1. ZnMoF6 (space group R-3, No. 148): ML-HSE06 estimated minimum direct band gap 2.33 eV
2. Ti2PtPd9 (space group P4/mmm): ML-r²SCAN mean atomic volume 14.9 Å³/atom
3. CrIr2Pt6Rh3 (space group P4/mmm, No. 123): ML-r²SCAN imaginary part of the interband dielectric function at 1.25 eV 47.2
4. Sc3MnGa3 (space group C2/m, No. 12): ML-r²SCAN CIE 1976 lightness 74.3
5. Zr0.65Ba0.16Ir0.14Si0.05 glass: ML-r²SCAN (remark: a learned potential made the glass) avg. bond length 3.252 Å
6. Yb2CaBiAs (space group P21/m, No. 11): ML-r2SCAN+rVV10 F_vib(200 K) -20.4 meV atom⁻¹
7. Ga7BN8 (space group Cm, No. 8), point defect H_i, growth conditions giving the lowest defect formation energy: ML-r2SCAN with HSE06 band edges (remark: further charges may be stable) ΔE_f(q = -1) with the Fermi energy at the VBM 4.69 eV
8. Ba3Co2PtO9 (space group P63mc): ML-r2SCAN+U shifted to the HSE06 gap refractive-index anisotropy at 589 nm 0.33
9. Y2AuAl3Ga4 (space group P-4m2, No. 115): ML-r²SCAN plasmonic FOM (−Re ε/Im ε) at 633 nm 0.10
10. Zr4Si3Sb5 (space group P-4m2): ML-r²SCAN imaginary part of the interband dielectric function at 1.25 eV 15.5
11. SrIn3Rh2O11 (space group I4mm): ML-r²SCAN Debye temp. (from avg. phonon frequency) 647 K
12. BaSrWNiO6 (space group F-43m, No. 216): ML-r²SCAN mean atomic volume 12.8 Å³/atom
13. CaPO3 (space group P-1, No. 2): ML-r2SCAN+U shifted to the HSE06 gap refractive-index anisotropy at 589 nm 0.038
14. Ag6In (space group R-3m, No. 166): ML-r²SCAN plasmonic FOM (−Re ε/Im ε) at 633 nm 4.50
15. AgScZrS4 (space group Imma, No. 74): ML-r2SCAN+rVV10 Poisson's ratio 0.351
16. Ca2MgCu3Si2 (space group P3m1, No. 156): ML-r²SCAN ω_p,min 2.40 eV